Machine-learning estimates, not calculations

According to estimated HSE06 hybrid DFT, a defect pair of Hf substituting for Ga and an interstitial vanadium atom in gallium arsenide has a complex binding energy (E$_F$ at the CBM, positive = bound) of 0.4 eV.
According to ML-predicted HSE06, one Mg atom in place of a host Si atom with a single N interstitial as its nearest neighbour in 4H-SiC has a binding energy (positive if they attract) (Fermi level at the conduction band's bottom) of -0.56 eV.
At the ML-HSE06 level, mobile interstitial Ti [+2] in rutile SnO2 shows a migration barrier of 1.24 eV.
According to ML-r2SCAN, As_O bound to a nearest-neighbour O vacancy in charge state +1 in ZrO2 (tetragonal) has a long-range migration barrier of 1.98 eV.